# Learned estimates of DFT results (not calculations)

* tetragonal BaCaS₂ [#123], (110) surface plane: ML-r2SCAN+rVV10 ionisation energy 4.51 eV
* CdF₂(110) [Fm-3m]/Y₂MoO₆(100) [C2/c] heterointerface: ML-r2SCAN+rVV10 with HSE06 band edges VBO (CdF₂ − Y₂MoO₆) -2.89 eV
* TaMn2IrPt2 [P4/mmm]: ML-r2SCAN heat of formation -0.62 eV per atom
* monoclinic PbSrK₂Br₆ [#14]: ML-r2SCAN+rVV10 hole effective mass mp* 3.22 m0
* Fe6RuOs [P-6m2]: ML-HSE06 estimated electronic band gap 0.00 eV
* orthorhombic BeHg₂S₃ [#36], Be self-interstitial: ML-r2SCAN+rVV10 with HSE06 band edges (remark: further charges may be stable) (0/-) thermodynamic transition level above the valence band edge 1.91 eV
* cubic CoSiSe [#198]: ML-HSE06 estimated electronic band gap 0.04 eV
* amorphous Sc₀.₅Si₀.₅O₁.₁₃N₀.₄₂: ML-HSE06 (remark: a learned potential made the glass) estimated E_gap (incl. tail states) 4.25 eV
* tetragonal TaAuCo₂Te₄ [#111], temperature: 300: ML-r2SCAN average lattice thermal conductivity κL at room temperature without isotope scattering (Boltzmann transport equation, r2SCAN) 2.66 W/mK
* ScGaO3 [R-3c], N on O's site: ML-r2SCAN with HSE06 band edges (remark: further charges may be stable) (0/-) thermodynamic transition level above the valence band edge 2.20 eV
* orthorhombic USc₃Se₂ [#71]: ML-r2SCAN room-temperature resistivity 77 uOhm cm
* trigonal InAg₂BO₄ [#164], (11-20) surface plane, from the bulk band edges: ML-HSE06 ionisation energy 5.85 eV